Machine-learning estimates, not calculations

monoclinic HfO2, Fe_i interstitial beside a Cu_i interstitial
functional: ML-HSE06
binding energy (positive if they attract) (Cu_i(+2) + Fe_i(+1) → Cu_i–Fe_i(+3)): -0.07 eV